Throughout this document, values are a machine-learned model's estimates of what the named functional would produce, not calculations or measurements. Some random noise has been added.

The interfacial dopant segregation energy that ML-r2SCAN meta-GGA assigns to substitutional carbon on the Ge site at the plane of contact between MgGa2 and Ge(001) (remark: an idealized interface) is about -1.2 eV.
Using ML-r2SCAN meta-GGA, we find that the segregation energy (negative when the best interface site is more stable than a site inside the semiconductor) for the tin-on-Ge substitution sitting between the Sn film and the Ge(111) surface (remark: an idealized interface) is -0.3 eV.
Question: For nitrogen at a site normally held by Si placed at the Nb3Ge-on-Si(001) interface (remark: an idealized interface), what is the energy of segregation (dopant at the optimal interface site minus dopant in the semiconductor) in ML-r2SCAN meta-GGA? Answer: -2.6 eV.
With ML-r2SCAN meta-GGA, the segregation energy (best interface site versus semiconductor bulk, negative values favour pile-up) for the V3Ge (relaxed from COD 1538974)/SiGe(001) interface with arsenic occupying one Si site (remark: an idealized interface) is -1.2 eV.
ML-r2SCAN meta-GGA interfacial dopant segregation energy for interstitial vanadium at the buried interface of Zr2Cu-covered Si(001) (remark: an idealized interface): about -1.6 eV.
Density functional theory with ML-r2SCAN meta-GGA puts the segregation energy (minimum dopant energy over interface sites minus its energy within the semiconductor) for the Mg_Si substitutional defect at the Si(111) face beneath a layer of Ag3Sb (remark: an idealized interface) at -1.86 eV.
The ML-r2SCAN meta-GGA value of the interface segregation energy for interstitial silver where YPb2 meets Si(001) (remark: an idealized interface) is -1.9 eV.
At the ML-r2SCAN meta-GGA level, the best-site segregation energy for boron occupying one Si site at an interface site in the Nb3Ge/Si(111) stack (remark: an idealized interface) is -1.0 eV.
